Formula, Symmetry, Case, Theory, Result
Ni3In2Sn, P6/mmm, (0001) surface, ML-RPBE, adsorption energy of OH by RPBE -0.03 eV
LiMgNiZn3, R3m, (10-11) surface, ML-RPBE, adsorption energy of H by RPBE -0.23 eV
NiRhCuAl(100) slab, F-43m, -, "ML-BEEF-vdW, on RPBE's structures", adsorption energy of H by BEEF-vdW -0.42 eV
Y3Cr9Si8(103) slab, P4/mmm, -, an ML model of the study of adsorption in HSE06+D4 (starting from r²SCAN's structures), adsorption energy of H by HSE06+D4 -0.95 eV
Y9ZrMn2Rh9(112) slab, P4/mmm, -, an ML model of the study of adsorption in HSE06 (starting from r²SCAN+rVV10's structures), adsorption energy of CO by HSE06 -2.28 eV
MoC(210) slab, Fm-3m, -, ML-RPBE, adsorption energy of C by RPBE 2.67 eV
Au2GaBi(012) slab, Pmmn, -, ML-r2SCAN, adsorption energy of F by r2SCAN -0.72 eV
Au2MnSn(111) slab, P4/mmm, -, ML-RPBE, adsorption energy of O by RPBE 0.67 eV